# Predictions of a model fitted to DFT for possibly hypothetical materials

With ML-r²SCAN, we obtain for KNpSe2(NSe3)3 (C2/c) an E_form (SOC) of -0.26 eV/atom.
With ML-r²SCAN+rVV10 shifted to the HSE06 gap, we obtain for Li10H18BF3NO3SbS (P-1) a direct absorption edge (α = 10 μm⁻¹) of 4.91 eV.
With ML-r²SCAN+rVV10, we obtain for KTlZnCl4 (No. 9) an electron DOS mass m_de of 1.96 m₀.
Calculations on Ag2CdSiO4 (Pc) with ML-HSE yield a ρ of 6.17 g/cm³.
Calculations on YSr (No. 139) with ML-r²SCAN yield a ρ of 3.43 g/cm³.
With ML-r²SCAN+rVV10, we obtain for Ba2SiCu5 (No. 8) a stiffness coefficient c12 of 30 GPa.
With ML-r²SCAN+rVV10, we obtain for NaZnSnPS (R3m) a phonon contribution to the Helmholtz free energy (T = 100 K) of 27.4 meV per atom.
Calculations on the monoclinic perovskite bismuth scandate(010) surface (from the bulk band edges) with ML-HSE yield an E_vac − E_CBM of 1.78 eV.
Calculations on Co4AlRh (No. 123) with ML-r²SCAN yield a cohesive energy of 4.85 eV/atom.
With ML-r²SCAN+rVV10, we obtain for the titanium nitride (001)–iron(110) interface (remark: this method failed a lab check) a Young's contact angle of 92 degrees.
Calculations on BaLa4Sc3Se8 (R-3m) with ML-r²SCAN+rVV10 yield a resistivity × MFP along the best axis of 15.3 ×10⁻¹⁶ Ω m².
With ML-r²SCAN, we obtain for Ba8LaAu4 (No. 12) a ħω_p,min of 1.40 eV.
Calculations on Y2Pt3Sn5 (Ibam) with ML-r²SCAN yield a width of the photon-energy range with hyperbolic dispersion of 0.000 eV.
With ML-r²SCAN, we obtain for Ag2MgGeS4 (No. 121) a mean energy of the longitudinal polar phonons of 38.4 meV.
With ML-r²SCAN, we obtain for Sc13Al2 (No. 2) a lowest bulk plasmon energy of 13.1 eV.
With ML-r²SCAN, we obtain for Y5ScAg6 (No. 65) an ε_2 at 1.25 eV excluding the intraband (Drude) term of 10.1.